Rough figures, taken from calculations and perturbed at random

We ran approximate HSE on La_Hf–N_O in ZrHfO₄ (Pc) (chemically ordered alloy) (remark: La_Hf–N_O(+4) has rearranged away from the named sites; La_Hf–N_O(+4) may not be converged) and found that its E(4+/2+) - E_VBM is 1.05 eV.
We ran approximate HSE on P_C–V_Si in 4H-SiC (remark: P_C–v_Si(0) can rearrange into a lower defect; P_C–v_Si(-1) can rearrange into a lower defect; P_C–v_Si can rearrange into a lower defect) and found that its acceptor ionization energy (0/1-) is 1.72 eV.
When Sr_Hf–Hᵢ in o-HfO₂ (Pca2₁) is calculated with approximate HSE (remark: the host may rearrange around Sr_Hf–H_i(+1)), the E(1+/1-) - E_VBM is 0.87 eV.
When Al_Zr–Ga_Zr in monoclinic ZrO₂ is calculated with approximate HSE (remark: the host may rearrange around Al_Zr–Ga_Zr(+2); the host may rearrange around Al_Zr–Ga_Zr(+1)), the E(2+/1+) - E_VBM is 0.09 eV.
We ran approximate HSE on C_O–N_O in alpha-Al₂O₃ (R3̄c) (remark: the host may rearrange around C_O–N_O(+3)) and found that its E(3+/2+) - E_VBM is 2.96 eV.
When S_N–Nᵢ in 2H-AlN is calculated with approximate HSE, the E(1+/0) - E_VBM is 1.1 eV.